## KNa6Nb3Tl2O12 [P21/c, #14]
ML-r2SCAN+rVV10, without spin-orbit coupling, averaged at 300 K, over all directions results
mean hole mass: 3.0 mₑ

## amorphous Al70Sc19Sb11 oxide
an ML model of a learned potential results
density: 3.4 g/cm³

## PbO-B2O3 glass (molar ratio 82.4:17.6)
ML-r2SCAN+rVV10 results
remark: a learned potential made the glass
formation energy: -1.7 eV/atom

## MgO (001)/Ga (010) interface
ML-r2SCAN+rVV10 with HSE06 band edges results
electron barrier: 4.4 eV

## Se75In19Sb6 glass
ML-r2SCAN with HSE06's shift results
remark: a learned potential made the glass; this method failed a lab check
estimated Tauc gap: 1.2 eV

## Ba2CaSn2 intermetallic [Pmmm, #47], (1 2 1) facet
ML-DFT-r2SCAN results
work function: 2.8 eV

## K4CaU3O12 [Im-3m]
ML-DFT-HSE06 results
electronic permittivity: 3.7

## Al2O3-Bi2O3 glass (45 mol% Bi2O3, balance Al2O3)
ML-r2SCAN+rVV10 results
remark: a learned potential made the glass
Young's modulus: 79 GPa

## Si0.65Al0.21Zr0.14O0.97N0.62 glass
ML-r2SCAN+rVV10 results
remark: a learned potential made the glass
Young's modulus: 145 GPa

## V3B2/CdSe (000-1)
ML-DFT-r2SCAN results
interface energy: 1.2 J/m²

## calcium manganese oxide CaMn2O4 [Fddd, #70], (1 1 1) facet, from the bulk band edges
ML-r2SCAN+rVV10 results
ionization potential: 4.4 eV

## Sr4Mg2Si3GeO14 [P-421m, #113], (1 0 1) facet
ML-DFT-r2SCAN results
ionization potential: 5.4 eV

## Hf3N2 [R-3c]
ML-r2SCAN, from the Fermi surface results
mean plasma frequency: 3.2 eV

## rhombohedral KYS2 (10-14) covered by cubic PbS (100)
ML-r2SCAN+rVV10 results
remark: this method failed a lab check
work of separation: 0.8 J/m²

## Fm-3m MgO(100) on Pna21 MgSiN2(010)
ML-r2SCAN+rVV10 with HSE06 band edges results
valence offset (film less substrate): -1.3 eV

## CdPoO3 [R-3, #148], (01-12) facet
ML-DFT-r2SCAN results
ionization potential: 5.2 eV